Estimates for ideal, clean interfaces

cubic SrO(100) on cubic TlBr(110) was studied in ML-estimated r2SCAN+rVV10, where its work of separation per unit area equals 0.49 J m⁻².
rhombohedral Sb(0001) on cubic Ir(110) was studied in ML-estimated r2SCAN+rVV10, where its work of separation per unit area equals 2.54 J m⁻².
tetragonal BaZrN$_2$(001) on cubic NaF(100) was studied in ML-estimated r2SCAN+rVV10, where its work of separation per unit area equals 0.37 J m⁻².
Within ML-estimated r2SCAN+rVV10, hexagonal La(0001) on orthorhombic FeP$_2$(010) (remark: this method failed a lab check: work of separation) is found to have a work of separation per unit area of 2.9 J m⁻².
rhombohedral KErTe$_2$(10$\bar{1}$1) on cubic CaSe(100) was studied in ML-estimated r2SCAN+rVV10, where its work of separation per unit area equals 0.3 J m⁻².
Within ML-estimated r2SCAN+rVV10, cubic TaN(100) on cubic VN(100) is found to have a work of separation per unit area of 1.94 J m⁻².
Within ML-estimated r2SCAN+rVV10, Fm-3m DyH2(110) on Cmcm ZrSi2(001) is found to have a work of separation per unit area of 1.83 J m⁻².
Within ML-estimated r2SCAN+rVV10, face-centered cubic Ag(111) on tetragonal Ba$_2$ZrO$_4$(110) (remark: this method failed a lab check: work of separation) is found to have a work of separation per unit area of 0.73 J m⁻².
cubic BaSnO$_3$(100) on cubic GaP(100) was studied in ML-estimated r2SCAN+rVV10, where its work of separation per unit area equals 1.39 J m⁻².
Within ML-estimated r2SCAN+rVV10, face-centered cubic Ni(100) on hexagonal BaAgSb(10$\bar{1}$0) (remark: this method failed a lab check: work of separation) is found to have a work of separation per unit area of 1.57 J m⁻².
Within ML-estimated r2SCAN+rVV10, α-BaCu$_2$S$_2$(001) on hexagonal BaAgP(0001) is found to have a work of separation per unit area of 0.86 J m⁻².
Within ML-estimated r2SCAN+rVV10, trigonal Sc$_2$C(0001) on cubic ScSb(100) is found to have a work of separation per unit area of 2.2 J m⁻².
Within ML-estimated r2SCAN+rVV10, hexagonal LaZn$_5$(10$\bar{1}$0) on hexagonal PdTe(10$\bar{1}$1) is found to have a work of separation per unit area of 2.37 J m⁻².
Within ML-estimated r2SCAN+rVV10, fcc Co(111) on hexagonal Nb$_5$N$_6$(0001) is found to have a work of separation per unit area of 2.54 J m⁻².
Within ML-estimated r2SCAN+rVV10, Ti(0001)/Ca-terminated CaTiO$_3$(010) (remark: this method failed a lab check: a work of adhesion's change between two substrates) is found to have an interface separation energy of 1.86 J m⁻².
Within ML-estimated r2SCAN+rVV10, tetragonal Y$_2$BiO$_2$(103) on fcc Rh(110) is found to have a work of separation per unit area of 2.37 J m⁻².
cubic GaSb(110) on half-Heusler ZrCoBi(110) was studied in ML-estimated r2SCAN+rVV10, where its work of separation per unit area equals 2.16 J m⁻².
hexagonal WN(10$\bar{1}$0) on fcc Pd(111) was studied in ML-estimated r2SCAN+rVV10, where its work of separation per unit area equals 2.05 J m⁻².
Within ML-estimated r2SCAN+rVV10, Cmce Ga(001) on F-43m GaP(111)A (remark: this method failed a lab check: work of separation) is found to have a work of separation per unit area of 1.39 J m⁻².
Within ML-estimated r2SCAN+rVV10, Ni(001)/W$_2$C(101) (remark: this method has passed no lab check, and failed one on pairs that react) is found to have an interface separation energy of 4.52 J m⁻².
Within ML-estimated r2SCAN+rVV10, wurtz-stannite Cu$_2$CdSiS$_4$(010) on rhombohedral RbNdS$_2$(0001) is found to have a work of separation per unit area of 0.27 J m⁻².
cubic TiW(110) [bcc (110)] on cubic LaMg$_2$(100) was studied in ML-estimated r2SCAN+rVV10, where its work of separation per unit area equals 2.45 J m⁻².
cubic PrN(100) on rhombohedral LaAlO$_3$(01$\bar{1}$2) was studied in ML-estimated r2SCAN+rVV10, where its work of separation per unit area equals 1.33 J m⁻².
orthorhombic Pd$_2$B(101) on orthorhombic TlI(010) was studied in ML-estimated r2SCAN+rVV10 (remark: this method failed a lab check: work of separation), where its work of separation per unit area equals 0.83 J m⁻².
hexagonal BaAg$_5$(11$\bar{2}$1) on cubic MgS(100) was studied in ML-estimated r2SCAN+rVV10 (remark: this method failed a lab check: work of separation), where its work of separation per unit area equals 0.62 J m⁻².
Within ML-estimated r2SCAN+rVV10, NaTl-type LiGa(110) on chalcopyrite AgAlTe$_2$(110) (remark: this method failed a lab check: work of separation) is found to have a work of separation per unit area of 0.99 J m⁻².
Within ML-estimated r2SCAN+rVV10, P63/mmc Sr(10-10) on Pm-3m LiTl(100) is found to have a work of separation per unit area of 1.29 J m⁻².
Within ML-estimated r2SCAN+rVV10, P6/mmm YSi2(11-20) on I4/mmm Ba2ZrO4(110) (remark: this method failed a lab check: work of separation) is found to have a work of separation per unit area of 1.12 J m⁻².
P21/m MoTe2(001) on R-3m Sb2Te2Se(0001) was studied in ML-estimated r2SCAN+rVV10 (remark: this method failed a lab check: work of separation), where its work of separation per unit area equals 0.28 J m⁻².
fcc Co(100) on hexagonal ZnO(11$\bar{2}$0) was studied in ML-estimated r2SCAN+rVV10 (remark: this method failed a lab check: work of separation), where its work of separation per unit area equals 1.6 J m⁻².
cubic CoAl$_2$O$_4$(100) on tetragonal Rb$_2$HgO$_2$(001) was studied in ML-estimated r2SCAN+rVV10, where its work of separation per unit area equals 0.95 J m⁻².
Within ML-estimated r2SCAN+rVV10, face-centered cubic Ag(110) on fcc Pt(111) is found to have a work of separation per unit area of 2.82 J m⁻².